We used a machine-learned model to estimate what the named method would give for every value below; these are not calculations or measurements. Some random noise has been added.

Q: What is the ML-r²SCAN interface segregation energy for substitutional selenium at the buried interface of HfGe$_2$-covered Si(110) (remark: an idealized interface)? A: -2.1 eV.
Here the segregation energy per atom (most stable interface position minus a position inside the semiconductor) for tellurium substituting for Si at the interface that Si(111) forms with Sb (remark: an idealized interface) is given by ML-r²SCAN as -1.84 eV.
Next is a single boron interstitial at the interface that Si(110) forms with Os (hcp) (remark: an idealized interface), where ML-r²SCAN puts the dopant segregation energy at -3.45 eV.
Estimated energy of segregation (dopant at the optimal interface site minus dopant in the semiconductor) for arsenic substituting for Si located at the Si(110)/Nb$_3$Ga$_2$ boundary (remark: an idealized interface) (ML-r²SCAN): about -0.64 eV.
System: the Zn_Ge substitutional defect where Ga (α-gallium) meets Ge(001) (remark: an idealized interface); functional: ML-r²SCAN; interfacial dopant segregation energy: 0.0 eV.
The ML-r²SCAN data give the segregation energy (minimum dopant energy over interface sites minus its energy within the semiconductor) for a single tin atom replacing Si at the junction of HfOs and Si(110) (remark: an idealized interface) as -0.2 eV.
In the case of the C_i defect where Yb$_3$Ge$_5$ meets Si(111) (remark: an idealized interface), the segregation energy per atom (most stable interface position minus a position inside the semiconductor) from ML-r²SCAN is -1.52 eV.
The ML-r²SCAN bulk-to-interface transfer energy (dopant energy at the best interface site minus that in the semiconductor) for the nitrogen interstitial sitting between the Mo$_3$Ge film and the Ge(001) surface (remark: an idealized interface) is about -2.49 eV.
According to ML-r²SCAN, the interface segregation energy (referenced to the dopant inside the semiconductor, negative if the best interface site attracts it) for one germanium atom in place of a host Si atom at the junction of BaSi$_6$ and Si(001) (remark: an idealized interface) equals -0.11 eV.
Question: For the Ag_i defect at the plane of contact between Ga and Si(110) (remark: an idealized interface), what is the bulk-to-interface transfer energy (dopant energy at the best interface site minus that in the semiconductor) in ML-r²SCAN? Answer: -2.3 eV.
[ML-r²SCAN] The solute segregation energy (energy with the dopant at its preferred interface site less that with it in the semiconductor) for beryllium occupying one Ge site in the interfacial region of HfGe$_2$/Ge(001) (remark: an idealized interface) is -0.9 eV.
The ML-r²SCAN dopant segregation energy (best interface site relative to the semiconductor interior, negative if the interface is preferred) for a single germanium atom replacing Si sitting between the Ba film and the Si(001) surface (remark: an idealized interface) is about -0.6 eV.
